Output of a DFT surrogate.

Compound & Space group & Case & Functional & Remark & Result \\
\hline
Li$_2$PtO$_2$ & Immm & vanadium on the platinum site, growth conditions most conducive to defect formation & ML-r²SCAN with HSE06 band edges & further charges may be stable & defect formation energy at mid-gap 2.65 eV \\
ordered Hg$_{0.25}$Cd$_{0.75}$S & P$\bar{4}$3m & silicon on the sulfur site (Si$_{S}$) & an ML model of the study of a defect (r²SCAN+rVV10, against HSE06's band edges, with one trapped carrier's self-interaction removed) & further charges may be stable & ΔH$_f$ of the defect at E$_F$ = E$_{VBM}$ + E$_g$/2 in its most favorable growth limit 4.01 eV \\